# Approximate values from a learned model for real and hypothetical materials (not calculations)

Calculations on WOCl4 (tungsten tetrachloride oxide) (space group I4, #79) with ML-r²SCAN+rVV10 yield a minimum lattice thermal conductivity κ_min of 0.424 W/mK.